Machine-learning estimates for real and hypothetical materials.

When a-SiO<sub>2</sub>/a-HfO<sub>2</sub> (oxide layer: 75% La + 25% Sc) is calculated with ML-r²SCAN (remark: a learned potential made the glass; this method failed a lab check; the HfO2 is largely crystalline), the threshold voltage shift ΔV<sub>th</sub> is -0.540 V.
When amorphous SiO2/HfO2 with an oxide layer of 50% B and 50% Tm is calculated with ML-r²SCAN (remark: a learned potential made the glass; this method failed a lab check; the HfO2 is largely crystalline), the threshold voltage shift ΔV<sub>th</sub> is -0.191 V.
When amorphous SiO2/HfO2 with an oxide layer of 75% Al and 25% Ra is calculated with ML-r²SCAN (remark: a learned potential made the glass; this method failed a lab check; the HfO2 is largely crystalline), the threshold voltage shift ΔV<sub>th</sub> is -0.332 V.
We ran ML-r²SCAN on amorphous SiO2/HfO2 with an oxide layer of 75% Nb and 25% W (remark: a learned potential made the glass; this method failed a lab check; the HfO2 is largely crystalline) and found that its threshold voltage shift ΔV<sub>th</sub> is -0.226 V.
When a-SiO<sub>2</sub>/a-HfO<sub>2</sub> (oxide layer: 75% U + 25% Al) is calculated with ML-r²SCAN (remark: a learned potential made the glass; this method failed a lab check; the HfO2 is largely crystalline), the threshold voltage shift ΔV<sub>th</sub> is -0.115 V.
We ran ML-r²SCAN on amorphous SiO2/HfO2 with an oxide layer of B (remark: a learned potential made the glass; this method failed a lab check; the HfO2 is largely crystalline) and found that its threshold voltage shift ΔV<sub>th</sub> is -0.140 V.
We ran ML-r²SCAN on a-SiO<sub>2</sub>/a-HfO<sub>2</sub> (oxide layer: 75% B + 25% Y) (remark: a learned potential made the glass; this method failed a lab check; the HfO2 is largely crystalline) and found that its threshold voltage shift ΔV<sub>th</sub> is -0.229 V.
When a-SiO<sub>2</sub>/a-HfO<sub>2</sub> (oxide layer: 75% Ac + 25% Li) is calculated with ML-r²SCAN (remark: a learned potential made the glass; this method failed a lab check; the HfO2 is largely crystalline), the threshold voltage shift ΔV<sub>th</sub> is -0.701 V.
When a-SiO<sub>2</sub>/a-HfO<sub>2</sub> (oxide layer: 75% Li + 25% Pr) is calculated with ML-r²SCAN (remark: a learned potential made the glass; this method failed a lab check; the HfO2 is largely crystalline), the threshold voltage shift ΔV<sub>th</sub> is -0.809 V.
When a-SiO<sub>2</sub>/a-HfO<sub>2</sub> (oxide layer: 75% La + 25% Sn) is calculated with ML-r²SCAN (remark: a learned potential made the glass; this method failed a lab check; the HfO2 is largely crystalline), the threshold voltage shift ΔV<sub>th</sub> is -0.525 V.
We ran ML-r²SCAN on amorphous SiO2/HfO2 with an oxide layer of 75% Be and 25% Sr (remark: a learned potential made the glass; this method failed a lab check; the HfO2 is largely crystalline) and found that its threshold voltage shift ΔV<sub>th</sub> is -0.315 V.
When a-SiO<sub>2</sub>/a-HfO<sub>2</sub> (oxide layer: 75% W + 25% Hg) is calculated with ML-r²SCAN (remark: a learned potential made the glass; this method failed a lab check; the HfO2 is largely crystalline), the threshold voltage shift ΔV<sub>th</sub> is -0.538 V.